Surrogate-model predictions for materials that may not exist (not first-principles results):

SbHCl6 (P-1, triclinic) | ML-r2SCAN+rVV10 | cohesion energy calculated with SO coupling 2.43 eV/atom
In0.125Ga0.875As0.4375Sb0.5625/InP on GaAs0.5P0.5(110) | ML-HSE06 + spin-orbit coupling | estimated Eg(In0.125Ga0.875As0.4375Sb0.5625) 0.400 eV